Crystal  Symmetry  System  Method  Remark  Result
AlGaN (Al fraction 0.625)/In0.125Al0.75Ga0.125N heterostructure, coherently strained to (0001)-oriented ZnO  -  -  ML-HSE06 + spin-orbit coupling  this method failed a lab check  VBM of Al0.625Ga0.375N relative to In0.125Al0.75Ga0.125N 0.05 eV
film of cubic TaN(100) on GdScO3(100)  -  -  ML-r2SCAN+rVV10  this method failed a lab check  work of separation W_sep 2.10 J/m²
ZrO2/Bi3Nb interface  -  -  ML-DFT-r2SCAN  a learned potential made the glass  rigid work of separation 0.24 J/m²
WPd(211) slab  Fd-3m, No. 227  -  ML-DFT-r2SCAN  -  work function φ 4.55 eV
β-Ga2O3/β-AlGaO3 heterostructure, coherently strained to (010)-oriented β-In0.25Ga1.75O3  -  -  an ML model of a dielectric-dependent hybrid + spin-orbit coupling  this method failed a lab check  VBM of β-Ga2O3 relative to β-AlGaO3 0.02 eV
YAlO2S  P4mm, No. 99  calculated at 300 K  ML-DFT-r2SCAN  -  lattice thermal conductivity without isotope scattering 22.7 W m-1 K-1
C16H14Cl2O3  Pcca  -  ML-DFT-PBEsol  -  modulus of elasticity in shear 4.49 GPa
film of Ni3C(01-12) on hexagonal Co(10-10)  -  -  ML-r2SCAN+rVV10  this method failed a lab check  work of separation W_sep 4.36 J/m²
Ni2O(SeO4)  I41/amd  -  ML-r2SCAN+U  -  bulk elastic modulus 126 GPa
Sc5Si3 on Si(001), with segregated Cl  -  -  ML-DFT-r2SCAN  -  γ_int 0.32 J/m²
ScHfRh2  I4/mmm, No. 139  -  ML-DFT-r2SCAN  -  modulus of elasticity in shear 46.8 GPa
amorphous Al67Zr19Ti14 oxide  -  -  ML-DFT-r2SCAN  a learned potential made the glass  zero-frequency dielectric constant 13.5